Estimates for ideal, clean interfaces

| Crystal | Method | Ideal work of separation [J m-2] |
|---|---|---|
| orthorhombic PtO$_{2}$(100)/cubic CsH(100) | surrogate r²SCAN+rVV10 | 1.53 |